Output of a DFT surrogate (not calculations).

formula & symmetry & functional & electron effective mass [electron masses] \\
\hline
K2LaAcTe4 (potassium lanthanum actinium telluride) & P2/m, monoclinic & ML-r2SCAN+rVV10 & 0.60 \\
CsAlW2O8 (cesium aluminum tungsten oxide) & P-3m1, trigonal & ML-r2SCAN+rVV10 & 5.2 \\